Values estimated by a neural network for possibly hypothetical materials (not simulated directly)

crystal  symmetry  method  estimated E_gap [eV]
C12H10I2O6  P21/c, No. 14  ML-HSE06  3.59
yttrium iron tin arsenide Y3Fe9Sn3As2  P-62m, No. 189  ML-HSE06  0.00
intermetallic Mg5Ta15In4Au6  Cm, No. 8  ML-HSE06  0.00
Cs7Na3PaBi3Sb2  P42/mmc, No. 131  ML-HSE06  1.03